Estimates for ideal, clean interfaces

Calculations on TaSb2(20-1) (C2/m)/ZrGe2(001) (Cmcm) with ML-r2SCAN+rVV10 yield a work of separation of 1.7 J/m². With ML-r2SCAN+rVV10, we obtain for AcH2(111) (Fm-3m)/CuAl2(110) (I4/mcm) a work of separation of 1.7 J/m². Calculations on Na2PtO2(001) (Immm)/GeSe(100) (Pnma) with ML-r2SCAN+rVV10 yield a work of separation of 0.5 J/m². With ML-r2SCAN+rVV10, we obtain for Zr2InN(10-10) (P63/mmc)/BaBr2(100) (Pnma) (remark: this method failed a lab check: work of separation) a work of separation of 0.6 J/m². With ML-r2SCAN+rVV10, we obtain for R-3m Sb(0001) on Fm-3m Co(111) a work of separation of 1.7 J/m². With ML-r2SCAN+rVV10, we obtain for WB2(10-12) (P63/mmc)/AlGaN2(010) (Pmc21) [wurtzite (10-10)] (remark: this method failed a lab check: work of separation) a work of separation of 2.4 J/m². With ML-r2SCAN+rVV10, we obtain for RbLuSe2(0001) (R-3m)/SrZrO3(100) (Pm-3m) a work of separation of 0.4 J/m². Calculations on MoO2(101) (P42/mnm)/ZrSi2(001) (Cmcm) with ML-r2SCAN+rVV10 yield a work of separation of 2.3 J/m². Calculations on P6/mmm NbAu2(10-10) on Pmmn CuTe(001) with ML-r2SCAN+rVV10 yield a work of separation of 2.1 J/m². With ML-r2SCAN+rVV10, we obtain for Pm-3m NbO(100) on I4/mmm BaO2(110) (remark: this method failed a lab check: work of separation) a work of separation of 4.3 J/m². Calculations on Hf5Si3(10-10) (P63/mcm)/NdMg2(111) (Fd-3m) with ML-r2SCAN+rVV10 yield a work of separation of 2.7 J/m². Calculations on P63/m Nb3S4(11-20) on Pm-3m LuPd(100) with ML-r2SCAN+rVV10 yield a work of separation of 2.5 J/m². With ML-r2SCAN+rVV10, we obtain for P6/mmm ZrB2(10-11) on F-43m LuNiSb(110) (remark: this method failed a lab check: work of separation) a work of separation of 2.5 J/m². Calculations on ScPt3(111) (Pm-3m)/TiRu(111) (Pm-3m) with ML-r2SCAN+rVV10 yield a work of separation of 4 J/m². With ML-r2SCAN+rVV10, we obtain for ZnS(111)B (F-43m)/Cs2TeCl6(111) (Fm-3m) a work of separation of 0.5 J/m². With ML-r2SCAN+rVV10, we obtain for LiPd(10-10) (P-6m2)/CaWO4(101) (I41/a) (remark: this method failed a lab check: work of separation) a work of separation of 1 J/m². With ML-r2SCAN+rVV10, we obtain for Zr(10-11) (P63/mmc)/Ag3Sn(021) (Pmmn) a work of separation of 2.9 J/m². Calculations on BaF2(111) (Fm-3m)/SnTe(100) (Fm-3m) with ML-r2SCAN+rVV10 yield a work of separation of 0.3 J/m². Calculations on Cmcm NbB(010) on P42/mnm SnO2(110) with ML-r2SCAN+rVV10 (remark: this method failed a lab check: work of separation) yield a work of separation of 3.5 J/m². With ML-r2SCAN+rVV10, we obtain for TiTe2(0001) (P-3m1)/Si3N4(0001) (P63/m) (remark: this method failed a lab check: work of separation) a work of separation of 0.5 J/m². With ML-r2SCAN+rVV10, we obtain for Cu3TaTe4(100) (P-43m)/MgMoN2(10-12) (P63/mmc) a work of separation of 0.8 J/m². Calculations on P4/nmm TaMoN(001) on Cmcm Zr3AlN(021) with ML-r2SCAN+rVV10 yield a work of separation of 2.8 J/m². With ML-r2SCAN+rVV10, we obtain for Ta(110) (Im-3m)/TaIr3(111) (Pm-3m) a work of separation of 5.7 J/m². With ML-r2SCAN+rVV10, we obtain for the Ce(111)/IrO2(110) interface (remark: this method has passed no lab check, and failed one on pairs that react) a work of separation of 5.3 J/m². Calculations on ZrGe2(021) (Cmcm)/TaNi2(110) (I4/mmm) with ML-r2SCAN+rVV10 yield a work of separation of 3.2 J/m². Calculations on the Ce(001)/Mg-terminated KMgF3(001) interface with ML-r2SCAN+rVV10 (remark: this method failed a lab check: a work of adhesion's change between two substrates) yield a work of separation of 0.7 J/m². Calculations on Sr3V2O8(01-12) (R-3m)/ZrO2(001) (P42/nmc) with ML-r2SCAN+rVV10 yield a work of separation of 1 J/m². Calculations on Ti2N(110) (P42/mnm)/AlP(110) (F-43m) with ML-r2SCAN+rVV10 (remark: this method failed a lab check: work of separation) yield a work of separation of 3 J/m². Calculations on NiSi2(110) (Fm-3m)/Nb(110) (Im-3m) with ML-r2SCAN+rVV10 yield a work of separation of 4 J/m². Calculations on Hf(10-11) (P63/mmc)/GaN(0001)A (P63mc) with ML-r2SCAN+rVV10 (remark: this method failed a lab check: work of separation) yield a work of separation of 4.5 J/m². Calculations on In(101) (I4/mmm)/BaMoO4(101) (I41/a) with ML-r2SCAN+rVV10 (remark: this method failed a lab check: work of separation) yield a work of separation of 0.4 J/m². Calculations on Ga(100) (Cmce)/Te2O5(100) (P21) with ML-r2SCAN+rVV10 (remark: this method failed a lab check: work of separation) yield a work of separation of 2.4 J/m².